Q: What does ML-hybrid DFT (HSE06) give for Mn_{Zr} in zirconium silicate (I41/a) (remark: further charges may be stable)?
A: The E(+/0) - E_VBM is 0.45 eV.

Task: estimate the ML-hybrid DFT (HSE06) result for Zr_{Y} in Ga4Y2Sr6O15 (C2) (remark: further charges may be stable).
Answer: E(+/0) - E_VBM 5.00 eV

Task: estimate the ML-r2SCAN with HSE06 band edges result for S_{O} in lithiowodginite (Ta3LiO8) (remark: further charges may be stable).
Answer: E(+/0) - E_VBM 1.92 eV

Task: estimate the ML-r2SCAN with HSE06 band edges result for La on Hg's site in Na2HgGeSe3S (Cm) (remark: further charges may be stable).
Answer: E(+/0) - E_VBM 1.85 eV